the AlGaN2 (000-1)/Nb3Rh interface was studied in ML-r2SCAN with HSE06 band edges (remark: this method failed a lab check), where its barrier height ΦBn equals 1.73 eV.

Within ML-r2SCAN with HSE06 band edges, the GaN (0001)/ZrGe interface (remark: this method failed a lab check) is found to have a barrier height ΦBn of 0.92 eV.

the Ge (100)/CaBi2 interface was studied in ML-r2SCAN with HSE06 band edges (remark: this method failed a lab check), where its barrier height ΦBn equals 0.34 eV.

the α-Ga2O3 (0001)/LaC2 interface was studied in ML-r2SCAN with HSE06 band edges (remark: this method failed a lab check), where its barrier height ΦBn equals 0.13 eV.

Within ML-r2SCAN with HSE06 band edges, the Si (111)/V3Ir interface (remark: this method failed a lab check) is found to have a barrier height ΦBn of 0.54 eV.

Within ML-r2SCAN with HSE06 band edges, LaPt2 on diamond(111) (remark: this method failed a lab check) is found to have a barrier height ΦBn of 4.03 eV.

the AlGaN2 (000-1)/ZrTe3 interface was studied in ML-r2SCAN with HSE06 band edges (remark: this method failed a lab check), where its barrier height ΦBn equals 2.32 eV.

Au5Sn on GaN(0001) was studied in ML-r2SCAN with HSE06 band edges (remark: this method failed a lab check), where its barrier height ΦBn equals 0.88 eV.

TaAl3 on O-terminated diamond(001) was studied in ML-r2SCAN with HSE06 band edges (remark: this method failed a lab check), where its barrier height ΦBn equals 3.11 eV.

ZrSi on α-Ga2O3(0001) was studied in ML-r2SCAN with HSE06 band edges (remark: this method failed a lab check), where its barrier height ΦBn equals 0.16 eV.

Within ML-r2SCAN with HSE06 band edges, TiAl2 on BeTe(110) (remark: this method failed a lab check) is found to have a barrier height ΦBn of 1.56 eV.

Within ML-r2SCAN with HSE06 band edges, Hf2Ni on Si(001), with segregated Bi (remark: this method failed a lab check) is found to have a barrier height ΦBn of 0.34 eV.

Within ML-r2SCAN with HSE06 band edges, YZn3 on ZnO(10-10) (remark: this method failed a lab check) is found to have a barrier height ΦBn of -0.38 eV.

Within ML-r2SCAN with HSE06 band edges, the Ge (110)/BeCu interface (remark: this method failed a lab check) is found to have a barrier height ΦBn of 0.51 eV.

the AlSb (110)/V3Sb interface was studied in ML-r2SCAN with HSE06 band edges (remark: this method failed a lab check), where its barrier height ΦBn equals 0.96 eV.

the Si (100)/YAu interface, with Pd segregation was studied in ML-r2SCAN with HSE06 band edges (remark: this method failed a lab check), where its barrier height ΦBn equals 0.23 eV.